an ML model of a learned potential predicts that a-Si0.73Sc0.18Y0.09O1.865 has a density of 2.67 g/cm³.
an ML model of a learned potential predicts that amorphous Ti47Si47Be6 oxynitride with 12% N has a density of 3.14 g/cm³.
an ML model of a learned potential gives amorphous Sb26S60Te14 a density of 4.09 g/cm³.
an ML model of a learned potential gives a-SiLaOxNy (Si:La = 81:19, O:N = 73:27) a density of 3.38 g/cm³.